# ML estimates for materials that may not exist (not calculations)

formula, functional, remark, φBn [eV]
HfOs/GaAs (110) metal-semiconductor junction, ML-r²SCAN with HSE06 band edges, this method failed a lab check, 0.4